Surrogate-model predictions

[ML-HSE06] wurtzite GaN [P63mc], P_N-Cu_i pair: binding energy of the neutral pair = 0.31 eV
[ML-estimated HSE06] rutile SnO2 [P42/mnm], nearest-neighbour configuration of one Cu atom in place of a host Sn atom and Nb substituting for Sn: complex binding energy, Cu_Sn(-3) + Nb_Sn(+1) → Cu_Sn–Nb_Sn(-2) = 1.93 eV
[surrogate HSE06] monoclinic HfO2 [P21/c], 1NN complex of Se on the O sublattice with Mg at a site normally held by Hf: binding energy (positive if they attract) (between neutral defects) = 3.29 eV
[estimated HSE06] α-Al2O3 [R-3c], chlorine replacing an oxygen atom next to a lithium atom at an interstitial site: binding energy of the neutral pair = 2.13 eV
[estimated HSE06] hexagonal BN, C on B's site next to Ti on B's site: pair binding energy for a Fermi level at the conduction band's bottom = 0.9 eV
[surrogate HSE06] monoclinic Ga2O3, silver substituting for gallium paired with zirconium in place of one gallium atom: Fermi-level-dependent binding energy at the host's own trapped hole's level = -0.19 eV
[surrogate HSE06] rock-salt MgO, Li on Mg's site next to Nb on Mg's site: binding energy (positive if they attract) (between neutral defects) = 5.55 eV
[ML-predicted HSE06] A-type La2O3, nearest-neighbor pair of a nitrogen interstitial and a beryllium interstitial: pair binding energy at total charge +3 = 0.1 eV